These calculated values have been blurred a little, so none is exact

We ran approximate DFT (r2SCAN) on Si interstitial migration in HfO2 (hafnium oxide) (space group #29) (polar orthorhombic, q = 0) and found that its migration energy barrier along the [0 0 1] direction is 1.79 eV.
When Ge interstitial migration in AlN (aluminum nitride) (space group #186) (wurtzite, q = 0) is calculated with approximate DFT (r2SCAN), the E_mig within the (0 0 1) plane is 1.28 eV.
When Mg migration by the vacancy mechanism in ZrO2 (space group P21/c) (monoclinic, on Zr's site, paired with a vacancy of Zr, charge -6) is calculated with approximate hybrid DFT (HSE06) (remark: The guest and the vacancy have formal charges of one sign, so they may repel, and be kept together only by the definition), the migration energy barrier along the [0 0 1] direction is 1.8 eV.
We ran approximate DFT (r2SCAN) on Si interstitial migration in Ga2O3 (gallium oxide) (space group #12) (β-phase, q = +4) (remark: In r2SCAN a form with the displaced host atom further from the guest, or the host further rearranged, lies up to 0.2 eV below the lowest compact form) and found that its migration energy barrier along the [0 0 1] direction is 1.49 eV.